Formula; Space group; System; Functional; Work function [eV]
(0 0 1) triclinic HgMo4Pd7 surface; #2; -; ML-RPBE; 4.42
(1 0 1) orthorhombic NiSrAs surface; #62; -; ML-DFT-r2SCAN; 2.13
(10-11) rhombohedral RhRu2Zr4 surface; #166; -; ML-DFT-r2SCAN; 3.36
(0 0 1) tetragonal Mn6ScCa2Si6 surface; #139; -; ML-DFT-r2SCAN; 2.51
(10-12) hexagonal ZrSb surface; #194; -; ML-DFT-r2SCAN; 3.79
(1 0 2) tetragonal ZnCu4Ni3 surface; #99; -; ML-DFT-r2SCAN; 4.76
MgHf3N4; C2/m; (31-1) surface; ML-DFT-r2SCAN; 1.93
(1 0 0) orthorhombic AgPt5La6 surface; #71; -; ML-DFT-r2SCAN; 2.85
(0 0 1) tetragonal In4Zn12Mg2La3 surface; #139; -; ML-DFT-r2SCAN; 3.79
(1 0 0) cubic VMn2Si surface; #225; -; ML-DFT-r2SCAN; 3.80
(0 1 0) orthorhombic Co21Ti8Sc3B16 surface; #29; -; ML-DFT-r2SCAN; 3.92
(2 2 1) orthorhombic Rh6Sc5Y surface; #65; -; ML-DFT-r2SCAN; 3.71